ML-DFT (r2SCAN) gives Ag1 Ca4 Mg1 Si2 [I4/mcm, #140] a plasma frequency of 2.23 eV.

ML-DFT (r2SCAN) gives Ga10 In5 Ni4 Ti3 [I4/mmm, #139] a plasma frequency of 3.05 eV.

ML-DFT (r2SCAN) predicts that F8 Mg1 Na1 Zn2 [C2/m, #12] has a plasma frequency of 1.09 eV.

ML-DFT (r2SCAN) predicts that P6 Ta5 Ti5 [Amm2, #38] has a plasma frequency of 2.40 eV.

ML-DFT (r2SCAN) predicts that Ga2 In3 Ir3 Pt2 Y4 [R3m, #160] has a plasma frequency of 3.24 eV.

ML-DFT (r2SCAN) gives ZrMn2Si2 [I4/mmm] a plasma frequency of 3.81 eV.

ML-DFT (r2SCAN) predicts that Al1 Hf1 Ni4 [P2₁2₁2₁, #19] has a plasma frequency of 2.67 eV.

ML-DFT (r2SCAN) gives Sc5 Zr3 [P4/mmm, #123] a plasma frequency of 2.90 eV.

ML-r²SCAN+rVV10 predicts that TiTaTe4 [C2/m] has a plasma frequency of 3.42 eV.

ML-r²SCAN+rVV10 gives Gd3 Mg1 O1 [Pmmm, #47] a plasma frequency of 2.45 eV.

ML-DFT (r2SCAN) predicts that Ge2 Ir1 Pd3 [P-43n, #218] has a plasma frequency of 3.25 eV.

ML-DFT (r2SCAN) gives Hf4 In1 Si7 [Cmmm, #65] a plasma frequency of 3.17 eV.

ML-DFT (r2SCAN) predicts that Pd2 Sc3 Si4 [R3m, #160] has a plasma frequency of 2.74 eV.

ML-DFT (r2SCAN) gives Al1 In1 La6 Pt3 Zn3 [C2/m, #12] a plasma frequency of 2.45 eV.

ML-DFT (r2SCAN) gives Co4 Ga1 P2 W3 Zr3 [R-3, #148] a plasma frequency of 1.90 eV.

ML-DFT (r2SCAN) predicts that Ni5 Si4 Y2 [Fmmm, #69] has a plasma frequency of 3.80 eV.

ML-DFT (r2SCAN) predicts that Au1 Pd8 Zr3 [R3m, #160] has a plasma frequency of 2.95 eV.

ML-DFT (r2SCAN) predicts that Al3 Ga3 Pu1 Ru6 Zn6 [P-4m2, #115] has a plasma frequency of 1.92 eV.

ML-DFT (r2SCAN) predicts that Pd6Zn [R-3m] has a plasma frequency of 5.06 eV.

ML-DFT (r2SCAN) gives Fe1 Ru1 Y2 [I4/mmm, #139] a plasma frequency of 3.07 eV.

ML-DFT (r2SCAN) predicts that Rh2 Si1 V3 [R-3m, #166] has a plasma frequency of 3.36 eV.

ML-r²SCAN+rVV10 predicts that Hf1 P1 Ru1 S1 Se1 [Pmn2₁, #31] has a plasma frequency of 2.43 eV.

ML-DFT (r2SCAN) gives Ag1 In1 Mg1 Pt12 Si1 [Pmm2, #25] a plasma frequency of 4.38 eV.

ML-DFT (r2SCAN) predicts that Cr1 Ga1 Mo1 N1 [P6₃mc, #186] has a plasma frequency of 2.29 eV.